ML-r²SCAN predicts that a-Bi23.3Ta8.6Hf3.9O64.2 (remark: a learned potential made the glass) has a static dielectric constant of 26.4.

ML-HSE06 + SOC predicts that In0.4375Al0.1875Ga0.375P/Al0.875Ga0.125As0.75Sb0.25 on In0.1875Al0.8125As(001) (remark: this method failed a lab check) has a hole barrier from the first layer into the second of -0.40 eV.

ML-r²SCAN gives AlIO5 [C2/c] a predicted band gap of 1.90 eV.

ML-r²SCAN gives the CdRh5Te (111) surface [P4/mmm] an adsorption energy of H by r2SCAN of -0.81 eV.

ML-r²SCAN predicts that the V3Ti2C4 (201) surface [C2/m] has a work function of 3.77 eV.

ML-HSE06 + SOC gives the CdSe0.125S0.875/Al0.3125In0.6875As heterojunction on InP(001) (remark: this method failed a lab check) a hole barrier from the first layer into the second of -1.18 eV.

ML-HSE06 + SOC gives the Al0.4375In0.5625As/In0.3125Al0.125Ga0.5625Sb heterojunction on InP(001) (remark: this method failed a lab check) a hole barrier from the first layer into the second of -1.16 eV.

ML-HSE06 gives Li2BeO2 [Pmma] a predicted band gap of 7.20 eV.

ML-r²SCAN predicts that MoFeB metallic glass (atomic ratio Mo:Fe:B = 43:36:21) (remark: a learned potential made the glass; the modulus is about 15% above a fully relaxed glass's) has a Young's modulus of 189 GPa.

ML-r²SCAN gives the cobalt–scandium anti-site defect pair in Au4Sn9Co6Sc3Mg2 [Fm-3m] (charge: 0) an energy to exchange two nearby atoms of 2.02 eV.

ML-r2SCAN+rVV10 predicts that Ti2Ba2Se6 [P2_1/c] (for T = 300 K) has an isotopically pure lattice thermal conductivity of 0.73 W/(m K).

ML-r2SCAN+rVV10 with HSE06 band edges predicts that Ir on the Sb site (Ir(Sb)) in Sb2OS2 [P-1] (growth conditions giving the lowest defect formation energy) (remark: further charges may be stable) has a formation energy with Fermi level in mid gap of 2.58 eV.

ML-r2SCAN+rVV10 gives C2H8CdCl3N [P2_1/c] a bulk modulus of 19.1 GPa.

an ML model of a dielectric-dependent hybrid + SOC predicts that the PbTiO3/Sr0.5Pb0.5Zr0.25Sn0.75O3 heterojunction on SrTiO3(001) (remark: this method failed a lab check) has an electron barrier from the first layer into the second of 1.40 eV.

ML-r²SCAN gives the Ag3SbO4 (100) surface [P2/c] (from the bulk band edges) an ionization energy of 5.56 eV.

an ML model of a dielectric-dependent hybrid + SOC gives the β-Ga1.5Al0.5O3/β-AlGa0.5In0.5O3 heterojunction on β-Al1.5Ga0.5O3(001) (remark: this method failed a lab check) an electron barrier from the first layer into the second of -0.43 eV.

ML-r²SCAN predicts that the V2ZrCaO8 (001) surface [I-4] has a surface energy of 0.77 J/m².

ML-r²SCAN gives the Rh4GeSi3 (010) surface [Pm] a surface energy of 1.84 J/m².

ML-r²SCAN predicts that Bi in the Cu matrix (T = 500 K) has a free energy of segregation to grain boundaries of -1.04 eV.

ML-r2SCAN+rVV10 gives the In2CaSe4 (011) surface [Cccm] an ionization energy of 6.36 eV.

ML-r2SCAN and r2SCAN+rVV10 gives HgBi2S4 [C2/m] an electronic permittivity of 9.8.

ML-r²SCAN gives HfZr2Ir3 [Immm] a plasma frequency of 3.92 eV.

ML-HSE06 predicts that Zn2SrBaSi2 [P-3m1] has a predicted band gap of 0.00 eV.

ML-r2SCAN+rVV10 gives the (10-1) surface of Ca2LaPaBi4 [P2/m] an ionization energy of 4.09 eV.

ML-r2SCAN+rVV10 gives Pa5Fr11S23 [P2_12_12_1] a formation energy of -1.54 eV per atom.

ML-r2SCAN+rVV10 predicts that the InPd8Se2 (001) surface [Cm] has a surface energy of 1.06 J/m².

ML-r2SCAN+rVV10 with HSE06 band edges gives R-3m LiPb(11-20) on P63mc AlN(10-10) (remark: this method failed a lab check) an electron barrier of 2.71 eV.

ML-r2SCAN+rVV10 gives Cs3FeI5 [I4/mcm] a hole mass of 4.9 m_e.

ML-r2SCAN with HSE06 band edges predicts that Ge on As's site in As7Si9 [Pm] (in the growth that favours it most) (remark: further charges may be stable) has a formation energy with Fermi level in mid gap of 0.53 eV.

ML-r2SCAN+rVV10 gives a Cu (001) coating on anti-rutile-structured Ti2N (101) (remark: this method failed a lab check) a work of separation of 2.94 J/m².

ML-r2SCAN+rVV10 with HSE06 band edges gives Ag (100) (Fm-3m)/LaCuOS (001) (P4/nmm) (remark: this method failed a lab check) an electron barrier of 2.03 eV.

ML-r²SCAN predicts that GaIr2CaGe [I4mm] has a plasma frequency of 4.56 eV.